Estimated by a model fitted to DFT

Task: estimate the ML-r²SCAN+rVV10 result for Pm-3m Ni3Si(100) on P6/mmm YSi2(10-10).
Answer: work of separation 4.16 J/m²

Task: estimate the ML-r²SCAN+rVV10 result for Ti(10-10) on top of SnO$_2$(110) (remark: this method failed a lab check: work of separation).
Answer: work of separation 4.93 J/m²

Q: What does ML-r²SCAN+rVV10 give for ScAl$_3$(110) on top of YZn(110)?
A: The work of separation is 2.4 J/m².

Task: estimate the ML-r²SCAN+rVV10 result for cubic ZnS(110) on top of GdGaO$_3$(100).
Answer: work of separation 1.35 J/m²

Task: estimate the ML-r²SCAN+rVV10 result for Fm-3m InTe(110) on Fm-3m PbSe(110) (remark: this method failed a lab check: work of separation).
Answer: work of separation 0.89 J/m²

Task: estimate the ML-r²SCAN+rVV10 result for Ni$_3$C(11-23) on top of As(0001).
Answer: work of separation 1.75 J/m²

Q: What does ML-r²SCAN+rVV10 give for Ti$_2$AlC(0001) on top of orthorhombic BiVO$_4$(010) (remark: this method failed a lab check: work of separation)?
A: The work of separation is 3.64 J/m².

Task: estimate the ML-r²SCAN+rVV10 result for P63/mmc Nb2AlC(0001) on I41/amd TaBO4(100) (remark: this method failed a lab check: work of separation).
Answer: work of separation 2.61 J/m²

Q: What does ML-r²SCAN+rVV10 give for ThS$_2$(001) on top of Ag$_2$O$_3$(110)?
A: The work of separation is 3.27 J/m².

Task: estimate the ML-r²SCAN+rVV10 result for Pd(100) on top of Cu$_3$TaSe$_4$(110) (remark: this method failed a lab check: work of separation).
Answer: work of separation 1.59 J/m²

Q: What does ML-r²SCAN+rVV10 give for Pnnm Ti2Se(010) on F-43m BAs(111)A (remark: this method failed a lab check: work of separation)?
A: The work of separation is 3.07 J/m².

Task: estimate the ML-r²SCAN+rVV10 result for LaNi$_2$(110) on top of InGaSb$_2$(112) [zincblende (110)] (remark: this method failed a lab check: work of separation).
Answer: work of separation 2.27 J/m²

Task: estimate the ML-r²SCAN+rVV10 result for β-W(111) on top of trigonal La$_2$O$_3$(0001) (remark: this method failed a lab check: work of separation).
Answer: work of separation 2.84 J/m²

Task: estimate the ML-r²SCAN+rVV10 result for the L12 ScRh3(110)/rhombohedral RbLaS2(10-11) interface (remark: this method failed a lab check: work of separation).
Answer: work of separation 1.22 J/m²

Task: estimate the ML-r²SCAN+rVV10 result for Fd-3m LuRh2(100) on R-3m SrSn2As2(0001).
Answer: work of separation 2.32 J/m²

Task: estimate the ML-r²SCAN+rVV10 result for HfH$_2$(112) on top of InGaP$_2$(100) [zincblende (110)] (remark: this method failed a lab check: work of separation).
Answer: work of separation 1.78 J/m²